Crystal	Symmetry	Method	Remark	Result
Rh2YP2	I4/mmm	ML-r²SCAN	-	small-sphere absorption in water over the 400–700 nm range 16.1 μm²/μm³
CaY2Cu3	P4/mmm	ML-r²SCAN	probably metallic, and in good metals electrons carry most of the heat	κ_min 0.658 W/m-K